Values estimated by a neural network for real and hypothetical materials.

With ML-r2SCAN with HSE06 band edges, we obtain for In on Zn's site in ZnGa2S4 (I-4) (remark: further charges may be stable) a transition level above valence band (0/-1) of 3.0 eV.
Calculations on a Cs vacancy (V$_{\mathrm{Cs}}$) in W$_2$Bi$_3$Lu$_2$CsO$_{14}$ (P1, No. 1) with ML-r2SCAN with HSE06 band edges (remark: further charges may be stable) yield a transition level above valence band (0/-1) of 0.8 eV.
With ML-r2SCAN with HSE06 band edges, we obtain for Bi on Al's site in SrLa2Al2O7 (I4/mmm) (remark: further charges may be stable) a transition level above valence band (0/-1) of 4.0 eV.
Calculations on S-site N (N$_{\mathrm{S}}$) in GaZnAsS (R3m, No. 160) with ML-HSE06 hybrid DFT (remark: further charges may be stable) yield a transition level above valence band (0/-1) of 0.0 eV.
With ML-r2SCAN with HSE06 band edges, we obtain for a Hg vacancy (V$_{\mathrm{Hg}}$) in AlHgCsTe$_3$ (C2/c, No. 15) (remark: further charges may be stable) a transition level above valence band (0/-1) of 0.5 eV.
With ML-HSE06 hybrid DFT, we obtain for a Sn antisite on the Zr site (Sn$_{\mathrm{Zr}}$) in SnZr$_3$O$_8$ (P$\bar{1}$, No. 2) (remark: further charges may be stable) a transition level above valence band (0/-1) of 4.3 eV.
With ML-HSE06 hybrid DFT, we obtain for Sc vacancy in MgSc2HfS6 (R3) (remark: further charges may be stable) a transition level above valence band (0/-1) of 0.8 eV.
With ML-HSE06 hybrid DFT, we obtain for Mg on Ge's site in Cu2GeS3 (Cc) (remark: further charges may be stable) a transition level above valence band (0/-1) of 0.0 eV.
With ML-DD-RSH-CAM, we obtain for B-site Be (Be$_{\mathrm{B}}$) in BN (P6$_3$mc, No. 186) (remark: further charges may be stable) a transition level above valence band (0/-1) of 0.7 eV.
Calculations on O on Se's site in Zn4As2Se (C2) with ML-r2SCAN+rVV10 with HSE06 band edges (remark: further charges may be stable) yield a transition level above valence band (0/-1) of 1.1 eV.
Calculations on Cr on Al's site in MgAlF5 (C2/c) with ML-DD-RSH-CAM (remark: further charges may be stable) yield a transition level above valence band (0/-1) of 8.9 eV.
With ML-HSE06 hybrid DFT, we obtain for Zr-site Nb (Nb$_{\mathrm{Zr}}$) in Ag$_2$ZrSe$_2$O$_6$Cl$_2$ (Cmce, No. 64) (remark: further charges may be stable) a transition level above valence band (0/-1) of 2.7 eV.
With ML-r2SCAN with HSE06 band edges, we obtain for O-site N (N$_{\mathrm{O}}$) in V$_6$Ca$_4$O$_{19}$ (P$\bar{1}$, No. 2) (remark: further charges may be stable) a transition level above valence band (0/-1) of 2.0 eV.
Calculations on O vacancy in Ca2Nb2O7 (I41/acd) with ML-HSE06 hybrid DFT (remark: further charges may be stable) yield a transition level above valence band (0/-1) of 3.8 eV.
With ML-DD-RSH-CAM, we obtain for a P antisite on the Sn site (P$_{\mathrm{Sn}}$) in Sn$_3$Ag$_3$Ge$_2$P$_6$ (I$\bar{4}$3m, No. 217) (remark: further charges may be stable) a transition level above valence band (0/-1) of 0.4 eV.
With ML-r2SCAN with HSE06 band edges, we obtain for Ga-site Cr (Cr$_{\mathrm{Ga}}$) in GaMg$_2$SbN$_4$ (Pmn2$_1$, No. 31) (remark: further charges may be stable) a transition level above valence band (0/-1) of 3.0 eV.
Calculations on Mg on Al's site in MgAl2S4 (Pnma) with ML-r2SCAN with HSE06 band edges (remark: further charges may be stable) yield a transition level above valence band (0/-1) of 0.8 eV.
With ML-HSE06 hybrid DFT, we obtain for Ga-site Fe (Fe$_{\mathrm{Ga}}$) in Al$_2$GaSb$_3$ (Cc, No. 9) (remark: further charges may be stable) a transition level above valence band (0/-1) of 0.3 eV.
Calculations on Dy on K's site in K3PdH5 (P4/mbm) with ML-DD-RSH-CAM (remark: further charges may be stable; 4f levels left out) yield a transition level above valence band (0/-1) of 5.1 eV.
With ML-r2SCAN with HSE06 band edges, we obtain for a Ga antisite on the Ca site (Ga$_{\mathrm{Ca}}$) in Ga$_2$CaS$_4$ (Fddd, No. 70) (remark: further charges may be stable) a transition level above valence band (0/-1) of 1.5 eV.
Calculations on a Hg antisite on the In site (Hg$_{\mathrm{In}}$) in In$_4$HgP$_4$Se (R3m, No. 160) with ML-r2SCAN+rVV10 with HSE06 band edges (remark: further charges may be stable) yield a transition level above valence band (0/-1) of 0.0 eV.
With ML-HSE06 hybrid DFT, we obtain for Tm-site Mg (Mg$_{\mathrm{Tm}}$) in AgTmSe$_2$ (P2$_1$2$_1$2$_1$, No. 19) (remark: further charges may be stable; 4f levels left out) a transition level above valence band (0/-1) of 0.0 eV.
Calculations on Ba-site K (K$_{\mathrm{Ba}}$) in BaGe$_2$O$_5$ (Cmce, No. 64) with ML-DD-RSH-CAM (remark: further charges may be stable) yield a transition level above valence band (0/-1) of 1.9 eV.
Calculations on a Cr antisite on the Gd site (Cr$_{\mathrm{Gd}}$) in CrGd$_6$O$_{12}$ (R$\bar{3}$, No. 148) with ML-r2SCAN with HSE06 band edges (remark: further charges may be stable) yield a transition level above valence band (0/-1) of 2.0 eV.
Calculations on a Ge antisite on the Si site (Ge$_{\mathrm{Si}}$) in ordered BeGe$_{0.5}$Si$_{0.5}$As$_2$ (I$\bar{4}$, No. 82) with ML-r2SCAN+rVV10 with HSE06 band edges (remark: further charges may be stable) yield a transition level above valence band (0/-1) of 1.5 eV.
With ML-r2SCAN+rVV10 with HSE06 band edges, we obtain for Si-site Al (Al$_{\mathrm{Si}}$) in ordered CdGe$_{0.5}$Si$_{0.5}$As$_2$ (I$\bar{4}$, No. 82) (remark: further charges may be stable) a transition level above valence band (0/-1) of 0.0 eV.
Calculations on Te-site Sb (Sb$_{\mathrm{Te}}$) in Ag$_4$ZnTeSe$_2$ (P6$_3$mc, No. 186) with ML-r2SCAN with HSE06 band edges (remark: further charges may be stable) yield a transition level above valence band (0/-1) of 0.2 eV.
With ML-r2SCAN with HSE06 band edges, we obtain for a Si antisite on the Ge site (Si$_{\mathrm{Ge}}$) in ordered Ga$_{0.5}$Al$_{0.5}$Ge$_{0.5}$Si$_{0.5}$As (P6$_3$mc, No. 186) (remark: further charges may be stable) a transition level above valence band (0/-1) of 1.5 eV.
Calculations on O vacancy in Ca2Y(CO3)2F3 (Pbcn) with ML-DD-RSH-CAM (remark: further charges may be stable) yield a transition level above valence band (0/-1) of 8.7 eV.
With ML-r2SCAN with HSE06 band edges, we obtain for Sr-site Ho (Ho$_{\mathrm{Sr}}$) in SnSr$_2$ (Pnma, No. 62) (remark: further charges may be stable; 4f levels left out) a transition level above valence band (0/-1) of 0.8 eV.
Calculations on F on S's site in Sb2PS2 (C2/m) with ML-r2SCAN+rVV10 with HSE06 band edges (remark: further charges may be stable) yield a transition level above valence band (0/-1) of 0.7 eV.
With ML-DD-RSH-CAM, we obtain for an O vacancy (V$_{\mathrm{O}}$) in ScYCaO$_4$ (Pnma, No. 62) (remark: further charges may be stable) a transition level above valence band (0/-1) of 6.1 eV.